Values estimated by a neural network for real and hypothetical materials (not simulated directly):

Task: estimate the ML-r2SCAN+rVV10 result for RhPdBi4 [P4/mmm].
Answer: estimated band gap 0.0 eV

Task: estimate the ML-r²SCAN result for Ca and Sr on each other's sites in Sr3CaOsO6 [P2/m] (charge: 0).
Answer: energy to exchange two nearby atoms 0.4 eV

Q: What does ML-r2SCAN+rVV10 give for amorphous Zr51C28B21 oxide (remark: a learned potential made the glass)?
A: The density is 4.2 g/cm³.

Q: What does ML-HSE06 give for ScRe2O6 [P21/c]?
A: The estimated band gap is 0.1 eV.